Estimated by a model fitted to DFT

crystal, symmetry, system, functional, remark, result
monoclinic HfO2, -, one Na atom in place of a host Hf atom next to Lu on the Hf sublattice, surrogate HSE06, shallow levels aren't counted, transition level for +1/0 relative to the VBM 0.5 eV
monoclinic ZrO2, -, first-neighbour pair formed by the Zn_Zr substitutional defect and one W atom in place of a host Zr atom, ML-predicted HSE06, -, binding energy (positive if they attract) (between neutral defects) 5.21 eV
zinc-blende ZnTe, -, Cl_Te substitution next to silicon on the zinc site, ML-HSE06, -, complex binding energy with E_F at mid-gap 0.75 eV
"Hf0.5Zr0.5O2 in hafnia's polar orthorhombic form, with Hf and Zr in alternate (001) planes", -, Mg replacing a Hf atom next to a Zr_i interstitial, estimated HSE06, -, binding energy (Fermi level at the conduction band's bottom) -0.06 eV
"SiGe, ordered as zinc blende (the real alloy is random)", -, empty Si lattice site with substitutional Sn on the Si site as its nearest neighbour, ML-estimated HSE06, -, binding energy when E_F lies at the conduction band's bottom 0.25 eV
fluorite CaF2, -, Ni interstitial adjacent to a single Mn interstitial, ML-HSE06, -, binding energy (positive if they attract) (Mn_i(+2) + Ni_i(+2) → Mn_i–Ni_i(+4)) -1.24 eV
α-Al2O3, R-3c, nearest-neighbor pair of iron substituting for aluminum and silver substituting for aluminum, ML-HSE06, -, "complex binding energy, Ag_Al(-2) + Fe_Al(0) → Ag_Al–Fe_Al(-2) 0.3 eV"
diamond cubic Si, Fd-3m, "nearest-neighbor pair of an extra, interstitial Na atom and a Li interstitial", surrogate HSE06, -, charge-neutral pair binding energy 0 eV
cuprite Cu2O, -, In_Cu-Co_i pair, ML-predicted HSE06, shallow levels aren't counted, transition level for +1/0 relative to the VBM 1.33 eV
diamond, -, B at a site normally held by C and the F_i defect on neighbouring sites, ML-estimated HSE06, -, binding energy of the neutral pair 0.28 eV
bulk hexagonal BN, -, "S atom occupying a N site next to an extra, interstitial Co atom", estimated HSE06, -, binding energy (positive if they attract) (Fermi level at the conduction band's bottom) 1.12 eV
β-Ga2O3, -, complex of magnesium in place of one gallium atom and substitutional sodium on the gallium sublattice, ML-estimated HSE06, -, Fermi-level-dependent binding energy at the host's own trapped hole's level 0.74 eV
HfSiO4, I41/amd, Ga substituting for Hf paired with one P atom in place of a host Si atom at nearest-neighbour distance, surrogate HSE06, -, stabilization energy of the pair in Ga_Hf(0) + P_Si(+1) → Ga_Hf–P_Si(+1) 0.24 eV
hexagonal La2O3, -, interstitial Cu next to interstitial O, surrogate HSE06, -, binding energy when E_F lies at the conduction band's bottom 0.29 eV
bulk 2H-MoS2, -, oxygen in place of one sulfur atom beside magnesium in place of one molybdenum atom, ML-predicted HSE06, shallow levels aren't counted, energy of the -1/-2 transition below the conduction band bottom 0.81 eV
CuAu-I ordered InGaAs2, P-4m2, "Al on the In sublattice as a nearest neighbour of P substituting for In, an ordered alloy", surrogate HSE06, -, binding energy (positive if they attract) (Al_In(0) + P_In(+2) → Al_In–P_In(+2)) -0.04 eV